| Crystal | Space group | Functional | Result |
|---|---|---|---|
| LiV<sub>2</sub>Te<sub>4</sub> | Imma, #74 | ML-r2SCAN | free-carrier plasma frequency 1.72 eV |
| B<sub>4</sub>Rh<sub>3</sub>Pd | R-3m, #166 | ML-r2SCAN | free-carrier plasma frequency 4.34 eV |
| CaMnSc<sub>4</sub>O<sub>8</sub> | R3m, #160 | ML-r2SCAN+U | estimated electronic band gap 3.27 eV |
| CaYRu4 | Cmmm | ML-r2SCAN | K<sub>0</sub> 139 GPa |